Machine-learning estimates, not calculations

- monoclinic HfO2, H at an interstitial site directly beside one C atom in place of a host Hf atom: ML-HSE06 neutral-state association energy 2.84 eV
- cubic ZnTe, aluminum atom occupying a zinc site next to a V_Te vacancy: ML-HSE06 neutral-state association energy 0.16 eV
- InGaZnO4 (P2/m), one Lu atom in place of a host Zn atom adjacent to N at an interstitial site, an ordered alloy: surrogate HSE06 binding energy (positive if they attract) (Fermi level at the conduction band's bottom) 0.98 eV
- alpha-Al2O3 (R-3c), nearest-neighbor pair of Sn on the Al site and C on the Al site: ML-estimated HSE06 binding energy of the -3 complex 2.42 eV
- silicon, Pd on Si's site next to interstitial Cr: estimated HSE06 binding energy, neutral complex from neutral partners 1.64 eV
- HfZrO4 (Pc), interstitial Co beside Y in place of one Zr atom, an ordered alloy: ML-estimated HSE06 energy gain upon Y_Zr(-1) + Co_i(+1) → Y_Zr–Co_i(0) 0.31 eV
- cubic In2O3, 1NN complex of the B_In substitutional defect with substitutional Zr on the In site: surrogate HSE06 fixed-charge binding energy for B_In(0) + Zr_In(+1) → B_In–Zr_In(+1) 0.19 eV
- monoclinic Ga2O3, Al on Ga's site next to As on Ga's site: ML-predicted HSE06 charge-conserving binding energy for Al_Ga(0) + As_Ga(0) → Al_Ga–As_Ga(0) 0 eV
- β-Si3N4 (P63/m), Br substituting for N paired with O occupying one N site at nearest-neighbour distance: ML-predicted HSE06 binding energy with the Fermi level at the valence band's top -0.98 eV
- alpha-GaN, nearest-neighbour configuration of the Cu-on-Ga substitution and Te substituting for N: ML-HSE06 binding energy for Cu_Ga(0) + Te_N(+2) → Cu_Ga–Te_N(+2) 2.14 eV
- SiGe, ordered as zinc blende (the real alloy is random), C_Si-O_Ge complex: ML-estimated HSE06 binding energy (positive if they attract) (C_Si(0) + O_Ge(+1) → C_Si–O_Ge(+1)) 0.84 eV
- zinc-blende ZnSe, Mg on Zn's site next to a vacancy of Zn: estimated HSE06 Fermi-level-dependent binding energy at mid-gap 0.1 eV
- Ge-I, Sn substituting for Ge paired with a Fe atom at an interstitial site: estimated HSE06 binding energy for all-neutral constituents 0 eV
- rutile GeO2 (P42/mnm), Ag on Ge's site next to As on O's site: estimated HSE06 binding energy (positive if they attract) (Ag_Ge(-1) + As_O(+5) → Ag_Ge–As_O(+4)) 5.09 eV
- sphalerite (ZnS), nearest-neighbor pair of a sulfur vacancy and a Sc_Zn substitution: surrogate HSE06 binding energy (positive if they attract) (Sc_Zn(+1) + v_S(+2) → Sc_Zn–v_S(+3)) -0.91 eV
- wurtzite AlN (P63mc), Hf on Al's site next to interstitial vanadium (V, which isn't a vacancy): ML-HSE06 E<sub>b</sub> (positive = bound) for Hf<sub>Al</sub><sup>+</sup> + vanadium<sub>i</sub><sup>3+</sup> ⇌ (Hf<sub>Al</sub>-vanadium<sub>i</sub>)<sup>4+</sup> -1.48 eV
- wurtzite ZnO (P63mc), complex of Cl on the O sublattice and a single B atom replacing Zn at nearest-neighbour separation: ML-estimated HSE06 binding energy with the Fermi level at mid-gap -0.3 eV
- 3C-SiC (F-43m), defect pair of a vanadium interstitial and a carbon-on-silicon antisite: surrogate hybrid DFT (HSE06) binding energy of the complex (isolated defects minus complex) for neutral defects 1.94 eV
- zinc-blende GaAs, nearest-neighbour configuration of P substituting for As and one Sn atom in place of a host Ga atom: surrogate HSE06 E_B (neutral) 0.01 eV
- zinc-blende GaP, nearest-neighbour configuration of interstitial Ni and one N atom in an interstitial position: ML-HSE06 energy gain upon N_i(0) + Ni_i(0) → N_i–Ni_i(0) 0.71 eV
- monoclinic ZrO2, Ba on Zr's site next to Sr on Zr's site: estimated HSE06 binding energy with pair and constituents neutral 1.54 eV
- zinc-blende InP, nearest-neighbor pair of substitutional silicon on the phosphorus sublattice and manganese replacing an indium atom: surrogate HSE06 pair binding energy at total charge -1 0.29 eV
- diamond (C), C_i-O_i pair: ML-predicted HSE06 Fermi-level-dependent binding energy at the valence band's top 3.58 eV
- CuAu-I ordered InGaAs2, Sn_In-W_Ga complex, an ordered alloy: estimated HSE06 binding energy for all-neutral constituents -0.26 eV
- zinc-blende AlAs (F-43m), extra, interstitial As atom beside Ba in place of one Al atom: estimated HSE06 equilibrium binding energy at mid-gap 0.87 eV
- rutile (TiO2), single S atom replacing O adjacent to La substituting for Ti: ML-predicted HSE06 fixed-charge binding energy for La_Ti(-1) + S_O(+4) → La_Ti–S_O(+3) 0.52 eV
- bulk 2H-WS2, Re substituting for W adjacent to the Cu_i defect: ML-HSE06 binding energy of the complex formed via Re_W(0) + Cu_i(+1) → Re_W–Cu_i(+1) 0.13 eV
- zinc-blende BAs, complex of La in place of one B atom and Sr at a B site: ML-estimated HSE06 binding energy of the 0 complex 0.3 eV
- alpha-SnO, nearest-neighbor pair of a Fe_i interstitial and substitutional Cl on the O sublattice: ML-HSE06 pair binding energy at total charge +3 -0.5 eV
- fluorite CeO2, Ca on Ce's site next to Ga on Ce's site: ML-predicted HSE06 binding energy in the neutral charge state 1.01 eV